Task: estimate the ML-r²SCAN result for Tl3CuNi2Sb3 (R3).
Answer: estimated band gap 0.00 eV

Q: What does ML-r²SCAN+rVV10 give for BeZn3Hg2Se6 (Pmc2_1)?
A: The estimated band gap is 1.11 eV.

Q: What does ML-r²SCAN give for AuGaSiO5 (Pnma)?
A: The estimated band gap is 2.14 eV.

Q: What does ML-r²SCAN+rVV10 give for In2(CN2)3 (R-3c)?
A: The estimated band gap is 2.72 eV.